Cr<sub>3</sub>MnTa<sub>2</sub>Te<sub>10</sub> [P4/mmm] by ML-r²SCAN => bulk modulus 30.8 GPa